tetragonal In2Se8Sn2Ti2W (#119) by ML-r2SCAN+rVV10 => resistivity × MFP along the best axis 47.8 ×10⁻¹⁶ Ω m²